| crystal | symmetry | functional | vibrational free energy (50 K) [meV/atom] |
|---|---|---|---|
| SnB₄O₇ | Pmn2₁ | ML-r2SCAN | 118 |